Predictions of a model fitted to DFT for materials that may not exist (not first-principles results).

ML-HSE06 + SOC run on InAs0.875Sb0.125/In0.6875Al0.3125As0.9375Sb0.0625 on GaSb(110) finished: estimated band gap of the second layer = 0.562 eV
ML-r2SCAN meta-GGA run on Mg2MnAs2P6 (space group C2/m) finished: estimated volume deformation potential of the minimum direct band gap = 1.11 eV
ML-r2SCAN meta-GGA run on Sr2Co15P2Ir2N4 (space group Ima2) finished: magnetic transition temperature (MFA) = 760 K
ML-r2SCAN meta-GGA run on Si2Ir3Al (space group Cmmm) finished: Im(ε) at 633 nm = 12.0
ML-r2SCAN meta-GGA run on La2Co3IrSi4 (space group P-4m2) finished: lowest plasma frequency ω_p = 2.73 eV
ML-r2SCAN+rVV10 with HSE06 band edges run on I-42d CaGeN2(001) on Fm-3m CrN(100) finished: barrier height for electrons going from the substrate to the film = 1.57 eV
ML-r2SCAN+rVV10 with HSE06 band edges run on MgF2(101) (P4_2/mnm)/GdGaO3(100) (Pnma) interface (remark: 4f levels left out) finished: barrier height for electrons going from the substrate to the film = 1.51 eV
ML-r2SCAN meta-GGA run on GaGeAuS3 (space group P-1) finished: heat of formation with spin-orbit effects included = -0.40 eV/atom
ML-r2SCAN meta-GGA run on Y3ZnSi2 (space group P4/mmm) finished: θ_Debye = 357 K
ML-r2SCAN meta-GGA run on Si2CrZn (space group P4/mmm) finished: smallest eigenvalue of the unscreened plasma frequency tensor = 2.86 eV
ML-r2SCAN+U run on Ni4TiSnO8 (space group F-43m), temp. 300 K finished: isochoric heat capacity Cv = 2.93 MJ/(m³ K)
ML-HSE06 hybrid DFT run on AlCrZrO6 (space group P4_2nm) finished: estimated E_g (direct) = 1.37 eV
ML-HSE06 hybrid DFT run on Bi2Te2Se (space group P2/c) finished: electronic contribution to the polarizability = 35.4 Å³ per formula unit
ML-r2SCAN meta-GGA run on Na2CuSb (space group F-43m) finished: m*_pol (electron) = 0.301 m_0
ML-r2SCAN meta-GGA run on Ho2Ti2Al19Co6Si10 (space group P4/mmm) finished: ε_2 at 0.75 eV excluding the intraband (Drude) term = 36.5
ML-r2SCAN meta-GGA run on Ba3Al2P4 (space group C2/c), temp. 300 K finished: median group velocity of heat-carrying phonons = 2.29 km s⁻¹